{"formula": "tetragonal ZrNb4Ru3", "sg": "I4/mmm, tetragonal", "xc": "ML-DFT (r2SCAN)", "interband ε2 (0.75 eV)": 63}
{"formula": "La2Rh9Fe6", "sg": "P6/mmm", "xc": "ML-DFT (r2SCAN)", "interband ε2 (0.75 eV)": 53}
{"formula": "cubic ZnIn", "sg": "Pm-3m, cubic", "xc": "ML-DFT (r2SCAN)", "interband ε2 (0.75 eV)": 40}
{"formula": "monoclinic Sr2AuPd", "sg": "P2_1/m, monoclinic", "xc": "ML-DFT (r2SCAN)", "interband ε2 (0.75 eV)": 12}
{"formula": "tetragonal BaLa8Co4", "sg": "I4/m, tetragonal", "xc": "ML-DFT (r2SCAN)", "interband ε2 (0.75 eV)": 48}
{"formula": "tetragonal Sr2Mg15VZn4As3Au", "sg": "P-4m2, tetragonal", "xc": "ML-DFT (r2SCAN)", "interband ε2 (0.75 eV)": 39}
{"formula": "rhombohedral Ce2IrAl7Ge4", "sg": "R3, rhombohedral", "xc": "ML-DFT (r2SCAN)", "interband ε2 (0.75 eV)": 22}
{"formula": "tetragonal Ba2LaAu2", "sg": "P4/mbm, tetragonal", "xc": "ML-DFT (r2SCAN)", "interband ε2 (0.75 eV)": 42}
{"formula": "tetragonal CaCu8P4", "sg": "I4/m, tetragonal", "xc": "ML-DFT (r2SCAN)", "interband ε2 (0.75 eV)": 16}
{"formula": "Y4Co4Ga", "sg": "C2/m", "xc": "ML-DFT (r2SCAN)", "interband ε2 (0.75 eV)": 43}
{"formula": "cubic Zn13Ti16", "sg": "I-43m, cubic", "xc": "ML-DFT (r2SCAN)", "interband ε2 (0.75 eV)": 51}
{"formula": "MgSiTa2C4", "sg": "C2", "xc": "ML-DFT (r2SCAN)", "interband ε2 (0.75 eV)": 16}